Estimates, from a fitted model

Columns: ML-estimated highest phonon frequency [cm⁻¹]; ML-estimated heat of formation [eV/atom]
orthorhombic SnSbClO2 (space group Cmcm), 618 -1.43
VHfCuS5, 424 -1.14
Li2ZnSe2, 366 -1.21
Cu2TaO7As, 1008 -1.72
As0.8Bi1.2O3, 765 -1.35
MnSe2F, 336 -1.18
Ga4I7, 270 -0.61
Ba5Zn2Si8O22F2, 1100 -3.22
Co4Se3, 279 -0.28
HBrO3, 1763 -0.25
Ge3Bi4O10.8Te1.2, 792 -1.49
tetragonal Zr0.97Pb0.03SiO4 (space group I41/amd), 1014 -3.48
Na4P2Pd, 387 -0.51
AuIn2Rb, 160 -0.31
Sr3NiC2, 940 -0.22
InRbO2, 493 -1.82
LiBr0.34Cl0.66, 227 -2.02
LaMnSb3 (space group P63cm), 194 -0.68
Ba2Fe0.74Ni0.26TeO6, 750 -2.30
SiC0.99N0.01, 884 -0.35
Ag2PtBr4, 223 -0.44
tetragonal WZnBa2S6 (space group I4/m), 460 -1.44
Na4MgP2, 367 -0.56
VCu2AuS4, 456 -0.54